ML estimates for possibly hypothetical materials.

We ran ML-r²SCAN with HSE06 band edges on a Cl substitutional on O in LaTa₃O₉ (C2/m) (in the growth limit that most favours this defect) (remark: further charges may be stable) and found that its formation energy with the Fermi level at midgap is -0.20 eV.
When Mo3Pb (Pm-3n) is calculated with ML-r2SCAN, the electron-phonon resistivity at 300 K is 27.2 μΩ·cm.